Machine-learning estimates, not calculations

Crystal & Theory & Remark & Result \\
\hline
Rh (110) grown on TaTe4 (100) & surrogate r2SCAN+rVV10 & - & separation work 2.3 J/m² \\
WC (11-20) grown on MnAs (10-10) & surrogate r2SCAN+rVV10 & - & separation work 2.2 J/m² \\
I4/mmm SrGa4(112) on P6/mmm ZrB2(10-11) & surrogate r2SCAN+rVV10 & - & separation work 2.1 J/m² \\
Fddd TiGe2(010) on R-3m BaNiF6(11-20) & surrogate r2SCAN+rVV10 & this method failed a lab check: work of separation & separation work 2.4 J/m² \\
Fd-3m LaNi2(111) on Fddd Ag2SeO4(001) & surrogate r2SCAN+rVV10 & this method failed a lab check: work of separation & separation work 3.2 J/m² \\
Sb (0001) bonded to rutile-structured SiO2 (110) & surrogate r2SCAN+rVV10 & this method failed a lab check: a work of adhesion's change between two substrates & ideal work of separation (W_sep) 0.3 J/m² \\
tetragonal HfO2 (100) grown on SiO2 (110) [I-42d] & surrogate r2SCAN+rVV10 & - & separation work 2.7 J/m² \\
Cmcm ZrSi2(001) on P-3m1 Tm2O2S(0001) & surrogate r2SCAN+rVV10 & this method failed a lab check: work of separation & separation work 1.6 J/m² \\
Pnma IrGe(001) on Fm-3m ScSb(100) & surrogate r2SCAN+rVV10 & - & separation work 1.6 J/m² \\
TiIr3 (111) grown on Co2FeAl (100) & surrogate r2SCAN+rVV10 & - & separation work 4.5 J/m² \\
DyH2 (110) grown on HfW2 (111) & surrogate r2SCAN+rVV10 & - & separation work 2.9 J/m² \\
SrTiO3 (110) grown on cubic LaAlO3 (110) & surrogate r2SCAN+rVV10 & - & separation work 3.6 J/m² \\
TlErS2 (0001) grown on cubic GaN (100) & surrogate r2SCAN+rVV10 & - & separation work 0.7 J/m² \\
NiAs (10-11) grown on Ag (100) & surrogate r2SCAN+rVV10 & - & separation work 2 J/m² \\
V3Sb (111) grown on Pt2Te3 (0001) & surrogate r2SCAN+rVV10 & - & separation work 2.3 J/m² \\
ZnSe (110) grown on MoO3 (100) & surrogate r2SCAN+rVV10 & - & separation work 0.3 J/m² \\